A fitted model's guesses for known or invented materials.

Mo3YSb (I4mm) was studied in ML-r2SCAN, where its intrinsic resistivity at 300 K equals 45.5 μΩ-cm. Within ML-r2SCAN, Zn4Mg9Y11 (Cmmm) is found to have an intrinsic resistivity at 300 K of 82 μΩ-cm. Cd7Rb3 (Cmmm) was studied in ML-PBEsol, where its intrinsic resistivity at 300 K equals 66 μΩ-cm. Within ML-PBEsol with spin–orbit coupling, Ni2Sb3Te (Cm) is found to have an intrinsic resistivity at 300 K of 23.1 μΩ-cm. W2Nb (P-3m1) was studied in ML-r2SCAN, where its intrinsic resistivity at 300 K equals 4.8 μΩ-cm. Co6Ge2Si (Amm2) was studied in ML-PBEsol, where its intrinsic resistivity at 300 K equals 86 μΩ-cm. Within ML-PBEsol with spin–orbit coupling, FeLa (Fm-3m) is found to have an intrinsic resistivity at 300 K of 73 μΩ-cm. Within ML-r2SCAN, ZnInN2 (P4/mmm) is found to have an intrinsic resistivity at 300 K of 26.2 μΩ-cm. ThSn2 (Fd-3m) was studied in ML-r2SCAN, where its intrinsic resistivity at 300 K equals 28.7 μΩ-cm. LiCaTi2TaC2S3 (R3m) was studied in ML-PBEsol, where its intrinsic resistivity at 300 K equals 49 μΩ-cm. Within ML-r2SCAN, Rh6AuP4 (P-6m2) is found to have an intrinsic resistivity at 300 K of 56 μΩ-cm. Within ML-r2SCAN, Zr2Zn4Cu5Pd6 (P4/mmm) is found to have an intrinsic resistivity at 300 K of 18.8 μΩ-cm. Within ML-PBEsol, Pd6Ca2Sb (C2/m) is found to have an intrinsic resistivity at 300 K of 18.9 μΩ-cm. Rh3Sn15In2Ca2 (I4/mmm) was studied in ML-r2SCAN, where its intrinsic resistivity at 300 K equals 80 μΩ-cm. Ta2As (P-3m1) was studied in ML-r2SCAN, where its intrinsic resistivity at 300 K equals 27.6 μΩ-cm. Within ML-r2SCAN, Y12Nb3Se6S3N4 (Immm) is found to have an intrinsic resistivity at 300 K of 90 μΩ-cm.